Machine-learning estimates, not calculations

compound  space group  case  functional  remark  result
monoclinic HfO2  P21/c  La atom occupying a Hf site paired with an O atom at an interstitial site  estimated HSE06  -  complex binding energy for total charge +2 0.96 eV
4H-SiC  P63mc  first-neighbour pair formed by a single Na interstitial and the C-on-Si substitution  surrogate HSE06  -  binding energy of the neutral pair 0.41 eV
diamond cubic Si  -  complex of interstitial vanadium and interstitial vanadium  ML-estimated HSE  shallow levels aren't counted  (1+/0) donor level above the valence band 0.73 eV
monoclinic ZrO2  P21/c  Ga-on-Zr substitution in the first coordination shell of a single Be interstitial  ML-HSE06  shallow levels aren't counted  -1/-2 ionization level above the VBM 5.18 eV
α-quartz SiO2  -  Sr at a site normally held by Si directly beside Sn occupying one Si site  surrogate HSE06  shallow levels aren't counted  transition level below conduction band (0/-1) 4.98 eV
monoclinic Ga2O3  -  In on Ga's site next to Si on O's site  ML-estimated HSE06  shallow levels aren't counted  0/-1 ionization level above the VBM 3.52 eV
wurtzite GaN  P63mc  complex of In replacing a Ga atom and Na substituting for Ga  estimated HSE06  shallow levels aren't counted  +1/0 level, VBM-referenced 0.11 eV